Estimates, from a fitted model

compound | ML-estimated Debye temperature [K]
Co6PrSi4 is 513
V0.97Si0.12Sb1.88 is 278
CaCu2Sb2 is 234
Nd0.05Ho0.95 is 185
Ga0.23In0.77P is 328
CuGaTm is 301
GdPr is 159
Ir2KSe6 is 193
CuEuTe3Tm is 178
B2BaCdO5 is 313
Rb0.03Cs0.97F is 172
NdRhSi3 is 385
AlAuNd is 229
Ag4Pb9 is 117
Pd4Sb4Tm3 is 234
IrSiSm is 246